Formula, Method, Remark, Interfacial work of separation [J/m^2]
CoSi(110) covered by Tl(0001), ML-r2SCAN+rVV10, this method failed a lab check, 1.30
Pb(111) on PdCoO2(01−12) (delafossite structure), ML-r2SCAN+rVV10, this method failed a lab check, 1.26
Nb2C(01−11) covered by Ta(110), ML-r2SCAN+rVV10, this method failed a lab check, 4.53
In(101) on Li2CO3(001) (zabuyelite structure), ML-r2SCAN+rVV10, this method failed a lab check, 0.29
Y2O3(110) covered by Cd(0001), ML-r2SCAN+rVV10, this method failed a lab check, 0.81
Au(001) on Ti-ended Ti2AlC(0001) (211 MAX structure), ML-r2SCAN+rVV10, this method failed a lab check, 4.57
Sn(100) on YF3(010) (β-YF3 structure), ML-r2SCAN+rVV10, this method failed a lab check, 0.28
NaF(001) covered by Sc(0001), ML-r2SCAN+rVV10, this method failed a lab check, 0.56
PbO(001) covered by Cu(111), ML-r2SCAN+rVV10, this method failed a lab check, 0.74
Ta2O5(110) covered by Pb(001), ML-r2SCAN+rVV10, this method failed a lab check, 0.51
CoSi(001) covered by Ba(110), ML-r2SCAN+rVV10, this method failed a lab check, 2.09
Mo(110) on Sc2O3(110) (bixbyite structure), ML-r2SCAN+rVV10, this method failed a lab check, 1.63
Ti-terminated Ti2AlN(0001) covered by Rh(001), ML-r2SCAN+rVV10, this method failed a lab check, 6.56
Pt3Sn(111) on Sr2TiO4(001) (K2NiF4 structure), ML-r2SCAN+rVV10, this method failed a lab check, 1.12
Bi2O3(010) covered by Ta(110), ML-r2SCAN+rVV10, this method failed a lab check, 3.09
NiAl(110) on WO3(010) (monoclinic tungsten trioxide structure), ML-r2SCAN+rVV10, this method failed a lab check, 0.89